NiO2 [P-3m1], Cl atom occupying an O lattice site by ML-r2SCAN+rVV10 with HSE06 band edges (remark: further charges may be stable) -> acceptor level (0/−1) above Ev 2.1 eV
SmNaSe2 [R-3m], Mg atom occupying a Sm lattice site by ML-r2SCAN+rVV10 with HSE06 band edges (remark: further charges may be stable; 4f levels left out) -> acceptor level (0/−1) above Ev 0.3 eV
Sr2YFO3 [P4/nmm], O vacancy by ML-r2SCAN with HSE06 band edges (remark: further charges may be stable) -> acceptor level (0/−1) above Ev 4.9 eV
Y2C3N6 [C2/m], Mn atom occupying an Y lattice site by ML-r2SCAN with HSE06 band edges (remark: further charges may be stable) -> acceptor level (0/−1) above Ev 1.5 eV
GaAlN2 [Pmc21], Fe on Ga's site by ML-r2SCAN with HSE06 band edges (remark: further charges may be stable) -> acceptor level (0/−1) above Ev 3.5 eV
InMg2SbN4 [Pmn2_1], Li atom occupying a Mg lattice site by ML-HSE06 (remark: further charges may be stable) -> acceptor level (0/−1) above Ev 0.8 eV
ordered Cd0.5Zn0.5Sn0.5Ge0.5N2 [Pc], antisite N on the Cd sublattice by ML-DD-RSH-CAM (remark: further charges may be stable) -> acceptor level (0/−1) above Ev 2.1 eV
BaSiN2 [Cmce], K atom occupying a Ba lattice site by ML-r2SCAN with HSE06 band edges (remark: further charges may be stable) -> acceptor level (0/−1) above Ev 0.4 eV
CuYH4 [P4/nbm], H monovacancy by ML-HSE06 (remark: further charges may be stable) -> acceptor level (0/−1) above Ev 1.3 eV
InP [F-43m], Si atom occupying a P lattice site by ML-r2SCAN+rVV10 with HSE06 band edges (remark: further charges may be stable) -> acceptor level (0/−1) above Ev 0.2 eV
BaO [P63/mmc], N on O's site by ML-DD-RSH-CAM (remark: further charges may be stable) -> acceptor level (0/−1) above Ev 3.2 eV
AgZnInSe3 [Cm], C on Se's site by ML-DD-RSH-CAM (remark: further charges may be stable) -> acceptor level (0/−1) above Ev 0.4 eV
ZnCu2GeSe4 [I-42m], Al atom occupying a Ge lattice site by ML-r2SCAN with HSE06 band edges (remark: further charges may be stable) -> acceptor level (0/−1) above Ev 0.0 eV
BaMo4O16P2 [I-42m], N atom occupying an O lattice site by ML-r2SCAN with HSE06 band edges (remark: further charges may be stable) -> acceptor level (0/−1) above Ev 1.9 eV
SnCdAg2S4 [I-4], Ag monovacancy by ML-HSE06 (remark: further charges may be stable) -> acceptor level (0/−1) above Ev 0.1 eV
Ti3N4 [P6_3/m], N self-interstitial by ML-HSE06 (remark: further charges may be stable) -> acceptor level (0/−1) above Ev 1.3 eV